Machine-learning estimates (not simulated directly)

formula, symmetry, system, method, remark, result
amorphous Al67C20Si13 oxynitride with 50% N, -, -, ML-r2SCAN meta-GGA, a learned potential made the glass, static dielectric constant 9.2
CoPS, P21/c, N on S's site, ML-HSE06 hybrid DFT, further charges may be stable, acceptor ionization energy (−/0) 0.19 eV
Ga, "R-3m, rhombohedral", dilute limit of Ni doping, ML-r²SCAN+rVV10, -, E_sol relative to the pure solute element 0.04 eV
RbTi9V3N10, Cmcm, -, ML-HSE06 hybrid DFT, -, estimated electronic band gap 0.00 eV
AlAs, P63mc, "Al and As on each other's sites, charge: 0", ML-r²SCAN+rVV10, -, swap energy ΔE_swap for two nearby atoms 4.89 eV
Cmc21 Cs2Se3(110) on Pnma SrHfO3(010), -, -, ML-r²SCAN+rVV10 with HSE06 band edges, -, hole barrier from the film into the substrate 2.04 eV
Sr2In9P3S11, Cc, S vacancy, ML-r²SCAN+rVV10 with HSE06 band edges, further charges may be stable, acceptor ionization energy (−/0) 1.97 eV
Ba2Bi2O5(10-1) (P21/c) grown on YF3(010) (Pnma), -, -, ML-r²SCAN+rVV10 with HSE06 band edges, -, hole barrier from the film into the substrate 4.82 eV
Co2AlSi2(0001) (P-3m1) contact to RbLaSe2(10-14) (R-3m), -, -, ML-r²SCAN+rVV10 with HSE06 band edges, this method failed a lab check, Schottky barrier height for electrons 1.18 eV
La3Ga2Si3, "Cmcm, orthorhombic", -, ML-r2SCAN meta-GGA, -, ħω_p 2.54 eV
CaGaO2I, "C2/m, monoclinic", -, ML-r²SCAN+U, -, hole effective mass 1.58 mₑ
"a-Ge-S-Sb-Si (25 at.% S, 22 at.% Sb and 18 at.% Si, balance Ge)", -, -, ML-r²SCAN+rVV10, a learned potential made the glass, E-modulus 47.2 GPa
Y3In12Fe2NiRu15, "P4/mmm, tetragonal", -, ML-r2SCAN meta-GGA, -, ΔHf -0.17 eV per atom
Zn8OS7, R-3m, -, ML-G0W0 with spin-orbit coupling, -, estimated electronic band gap 2.54 eV
"a-SiAlYON (28.2 at.% Si, 4.7 at.% Al, 3.3 at.% Y, 54.9 at.% O and 8.9 at.% N)", -, -, an ML model of a learned potential, -, mass per unit volume 2.67 g/cc
Hf6TiVGe4, "Cmmm, orthorhombic", -, ML-r2SCAN meta-GGA, -, ħω_p 2.22 eV
Sr3IrAg, "C2/m, monoclinic", -, ML-r2SCAN meta-GGA, -, bulk modulus K 25.7 GPa
Ba3SnO5, "C2, monoclinic", -, ML-DD-RSH-CAM with spin-orbit coupling, -, estimated electronic band gap 5.46 eV
Cu2HgGeTe2S2, "C2, monoclinic", "Cu-site vacancy (V_{Cu}), growth conditions most conducive to defect formation", ML-r²SCAN with HSE06 band edges, further charges may be stable, formation energy with the Fermi level at midgap 0.22 eV
Ti5N3, "P6122, hexagonal", -, ML-r2SCAN meta-GGA, -, ΔHf -1.55 eV per atom
Be23Cr7TiGeN32, "Cm, monoclinic", -, ML-r2SCAN meta-GGA, -, bulk modulus K 210 GPa
Cr(110)/1L-GaTe contact, -, -, ML-r²SCAN+rVV10 with HSE06 band edges, this method failed a lab check, Schottky barrier height for electrons 0.63 eV
AgAlTe2(101) (I-42d) grown on FeP2(010) (Pnnm), -, -, ML-r²SCAN+rVV10 with HSE06 band edges, -, hole barrier from the film into the substrate 0.43 eV
YSc3Fe6Si2, P3m1, (11-21) surface, ML-r2SCAN meta-GGA, -, surface energy 1.91 J/m²